These calculated values have been blurred a little, so none is exact

We ran approximate HSE06 on the nearest-neighbour pair of Ba occupying one Hf site and Sr at a site normally held by Hf in monoclinic HfO2 (remark: the host may rearrange around Ba_Hf–Sr_Hf(0); the host may rearrange around Ba_Hf(0); the host may rearrange around Sr_Hf(0)) and found that its energy released by the reaction Ba_Hf(0) + Sr_Hf(0) → Ba_Hf–Sr_Hf(0) is 1.95 eV. When a H atom at an interstitial site beside substitutional Ag on the Si sublattice in silicon is calculated with approximate HSE06, the binding energy (positive if they attract) (Fermi level at the valence band's top) is 0.68 eV.